Estimated by a model fitted to DFT

Compound	Space group	System	Theory	Remark	Result
o-hafnium dioxide	Pca21	tellurium-oxygen pair (Te_O–O_i)	estimated HSE06	shallow levels aren't counted	(-2/-4) CTL above the VBM 5.79 eV
alpha-aluminium oxide	-	manganese-vacancy pair (Mn_Al–Vac_Al)	surrogate HSE06	shallow levels aren't counted	(+2/+1) CTL above the VBM 0.55 eV